Estimates, from a fitted model

Each compound, then its ML-estimated band gap [eV]
Cs2SnBr5.8I0.2, 2.8
Ba2Hg0.95Cd0.05S5, 2.4
SnSiTe3, 0.73
LiHo(SiO3)2 [Pnma], 7.4
LiGa0.97Ni0.03Se2, 3.0
Mg1.92Sc0.08ZnN2, 2.5
KErNiSe3, 1.1
TlGa1.6Mn0.4In3O8, 2.8
BaYGe4N7, 3.5
Zr6Ga32S21, 1.2
Pd3SeSn2O9, 2.1
Ce3Sb3.2Bi0.8Pt3 [I-43d], 0.17
CsAuF4, 3.5
Hf2Ag6Bi4O13, 2.3
CaSm2CuO5, 2.2
Se4SiSn, 2.1